Surrogate-model predictions

Within estimated r²SCAN+rVV10, a film of DyH2 (111) on Cu2CdSiS4 (010) (remark: this method failed a lab check: work of separation) is found to have a work of separation of 1.21 J/m².
a film of Nb5N6 (0001) on Li2PdO2 (011) was studied in estimated r²SCAN+rVV10 (remark: this method failed a lab check: work of separation), where its work of separation equals 2.14 J/m².
Within estimated r²SCAN+rVV10, a film of ScSb (100) on V3B2 (100) is found to have a work of separation of 2.97 J/m².
Within estimated r²SCAN+rVV10, a film of Cr3C (010) on Bi4Te3 (10-14) (remark: this method failed a lab check: work of separation) is found to have a work of separation of 3.17 J/m².
a film of TiSe2 (0001) on Hf3Te2 (001) was studied in estimated r²SCAN+rVV10, where its work of separation equals 0.38 J/m².
Within estimated r²SCAN+rVV10, AgMg (110) on top of B-type pentoxide-structured Ta2O5 (111) (remark: this method failed a lab check: a work of adhesion's change between two substrates) is found to have a work of separation of 1.14 J/m².
a film of ZnSiO3 (100) on PbO (100) was studied in estimated r²SCAN+rVV10, where its work of separation equals 0.63 J/m².
Pm-3m ScPt(110) on C2/m Gd3BiO3(20-1) was studied in estimated r²SCAN+rVV10 (remark: this method failed a lab check: work of separation), where its work of separation equals 1.88 J/m².
Within estimated r²SCAN+rVV10, a film of LiPb (11-20) on FeSe2 (010) (remark: this method failed a lab check: work of separation) is found to have a work of separation of 0.99 J/m².
R-3m NaRhO2(10-14) on Fm-3m LiF(100) was studied in estimated r²SCAN+rVV10, where its work of separation equals 0.58 J/m².
Within estimated r²SCAN+rVV10, a film of ScRh3 (110) on V3S (110) is found to have a work of separation of 4.04 J/m².
a film of LiF (100) on Ca3Ti2O7 (100) was studied in estimated r²SCAN+rVV10, where its work of separation equals 0.73 J/m².
Within estimated r²SCAN+rVV10, a film of Ga2AsP (001) [zincblende (100)] on monoclinic Al2O3 (100) is found to have a work of separation of 0.53 J/m².
Within estimated r²SCAN+rVV10, a film of TiGa3 (001) on YIr2 (100) is found to have a work of separation of 4.25 J/m².
Within estimated r²SCAN+rVV10, Fm-3m Ac(110) on I41/amd ScVO4(101) (remark: this method failed a lab check: work of separation) is found to have a work of separation of 1.66 J/m².
R32 Ni3S2(21-31) on R-3m TlBiS2(10-14) was studied in estimated r²SCAN+rVV10 (remark: this method failed a lab check: work of separation), where its work of separation equals 0.8 J/m².